ML estimates for real and hypothetical materials (not first-principles results):

ML-r2SCAN meta-GGA run on Pd₂PbB [R-3m] finished: stiffness coefficient c44 = 27.2 GPa
ML-r2SCAN meta-GGA run on Y₃Ga₂Al₇ [P4/m] finished: elastic modulus (E) = 135 GPa
ML-r2SCAN meta-GGA run on Be₂₄Fe₅Si₅B₁₂ [Imm2] finished: zero-point energy (ZPE) = 96 meV/atom
ML-r2SCAN shifted to the HSE06 gap run on CsScMo₂O₈ [P-3m1] finished: threshold energy for direct absorption of 10 per micrometer = 5.54 eV
ML-r2SCAN meta-GGA run on Rb3(B12H12)Cl [R-3m] finished: effective mass of holes in the a–b plane = 3.6 m_e
ML-r2SCAN+rVV10 with HSE06 band edges run on BaAu₂S₂ [I4₁/amd], Nd at the Ba position, in the growth that favours it most (remark: further charges may be stable) finished: defect formation energy at the valence band maximum (q = -1) = 4.40 eV
ML-r2SCAN+rVV10 and r2SCAN run on AgAlTeS [Cc] finished: maximum longitudinal piezoelectric modulus e = 0.25 C/m2
ML-r2SCAN meta-GGA run on Ba₃In₂Sn₈SbAu₂ [Pm] finished: stiffness coefficient c44 = 21.0 GPa